Predictions of a model fitted to DFT for known or invented materials

Within ML-r²SCAN+rVV10, 2L-NbOsTe₄ (remark: this method failed a lab check) is found to have a separation energy per unit area of 0.374 J/m^2.